Estimates, from a fitted model

Columns: ML-estimated coefficient of linear thermal expansion [10⁻⁶/K]; ML-estimated volume per atom V₀ [Å³ per atom]; ML-estimated formation enthalpy [eV/atom]
GaNd3S6 | 12.2 23 -2.03
Y2.8Sr0.2GaO6 | 10.0 13.6 -3.52
Hf0.99Zr0.01C | 7.2 12.8 -1.09
Cs0.9Ag0.1AlSiO4 | 10.6 16.6 -3.07
NaGaSe2 | 20.7 24 -1.02
NaGaSiO4 | 10.3 13.2 -2.68
LaTbO3 | 9.6 15.4 -3.81
CaCu3Ti3.64Fe0.36O12 (Im-3) | 9.3 10.1 -2.51
Ni2Os2O7 | 6.8 10.2 -1.18